TiSi$_{2}$O$_{6}$ [C2/c, No. 15], iron on the titanium site (FeTi) | an ML model of the study of a defect (r2SCAN, against HSE06's band edges, with one trapped carrier's self-interaction removed) (remark: further charges may be stable) | ΔE$_{f}$ of the defect at midgap under optimal growth conditions for its formation 1.05 eV
BaBe3SiN4 [I41/a], Li on Ba's site, in the growth that favours it most | ML-r2SCAN with HSE06 band edges (remark: further charges may be stable) | formation energy with the Fermi level at midgap 1.13 eV